formula & theory & remark & electron Schottky barrier [eV] \\
\hline
1L-SnO supported on Mg(10-10) & ML-r2SCAN+rVV10 with HSE06 band edges & this method failed a lab check & 1.48 \\
1L-BiOBr supported on Cr(110) & ML-r2SCAN+rVV10 with HSE06 band edges & this method failed a lab check & -0.58 \\